Machine-learning estimates, not calculations

ML-estimated HSE06 gives S on O's site next to interstitial Cr in alpha-quartz SiO2 (P3221) a binding energy Eb for EF at the CBM (positive if bound) of 0.66 eV. ML-predicted HSE06 predicts that the Sr-vacancy pair (Sr_B–V_B) in c-boron nitride (remark: shallow levels aren't counted) has a (4−/3−) CTL above the VBM of 4.72 eV. ML-HSE06 gives Na on C's site next to interstitial H in 4H-SiC (P63mc) (remark: shallow levels aren't counted) a (2−/−) CTL above the VBM of 2.77 eV. ML-estimated HSE06 predicts that Lu on Hf's site next to N on O's site in HfO2 (Pca21) has a binding energy Eb for Lu_Hf[−] + N_O[−] → (Lu_Hf-N_O)[2−] (positive if bound) of -0.39 eV. ML-estimated HSE06 gives interstitial Ar (Arᵢ) diffusion in wurtzite aluminum nitride (P6₃mc) (neutral charge state) a migration barrier of 1.08 eV. ML-estimated HSE06 gives the Au-N pair (Au_C–N_C) in carbon (C) (Fd3̄m) a binding energy Eb for EF at the VBM (positive if bound) of 1.67 eV. surrogate HSE06 gives La on Al's site next to Mg on Al's site in θ-Al2O3 (C2/m) (remark: shallow levels aren't counted) a (−/0) CTL below the CBM of 5.31 eV. surrogate HSE06 gives the I-Be pair (I_N–Beᵢ) in wurtzite gallium nitride a binding energy Eb for I_N[2+] + Beᵢ[2+] → (I_N-Beᵢ)[4+] (positive if bound) of -1.56 eV. ML-HSE06 gives the Fe-Ga pair (Fe_Hf–Ga_O) in HZO (HfZrO₄) (Pc) (alloy with ordered site occupancy) a binding energy Eb for neutral pair from neutral constituents (positive if bound) of 3.91 eV.